{"compound": "RbFr4Br5", "space_group": "Immm", "method": "ML-r2SCAN+rVV10", "effective mass of electrons [m_e]": 0.35}
{"compound": "In2FeSe4", "space_group": "P-42m", "method": "ML-DFT-r2SCAN", "effective mass of electrons [m_e]": 0.270}